## Zr2CoPt9 [P4/mmm], (215) surface
ML-r2SCAN+rVV10 results
surface energy: 2.49 J/m2